ML estimates (not first-principles results)

We ran ML-r²SCAN+rVV10 with HSE06 band edges on pyrite-type CuS2(110) deposited on orthorhombic CoAsS(010), coincidence cell 3 (remark: this method failed a lab check) and found that its electron Schottky barrier is 0.90 eV.

We ran ML-DFT-r2SCAN on monoclinic As2OsP2 [No. 14] (temperature: 300) and found that its Tr(κL)/3 of the isotopically pure material at 300 K (BTE, r2SCAN functional) is 21.5 W/m-K.

When monoclinic lithium hafnium selenide (Li2HfSe3) [No. 12] is calculated with ML-r²SCANh, the εs is 26.0.

We ran ML-DFT-r2SCAN on triclinic Ge16MnO48Si6W(100) surface [No. 1] and found that its surface formation energy is 1.10 J m⁻².

When cubic Ba3Cu3In6Ni6Pt10 [No. 225] is calculated with ML-DFT-r2SCAN, the rigidity modulus is 36.7 GPa.

When Ga in dilute solid solution in tetragonal Sn [No. 141] is calculated with ML-DFT-r2SCAN, the E_sol relative to the pure solute element is 0.26 eV.

We ran ML-HSE06+SOC on Si0.46875Ge0.53125/In0.25Ga0.75Sb, coherently strained to (001)-oriented In0.1875Al0.8125As (remark: this method failed a lab check) and found that its CBO (In0.25Ga0.75Sb − Si0.46875Ge0.53125) is 0.35 eV.

When KTaO3/AgTa0.5Nb0.5O3, coherently strained to (001)-oriented La0.5Y0.5Al0.5Sc0.5O3 is calculated with an ML model of a dielectric-dependent hybrid+SOC (remark: this method failed a lab check), the VBO (KTaO3 − AgTa0.5Nb0.5O3) is -0.94 eV.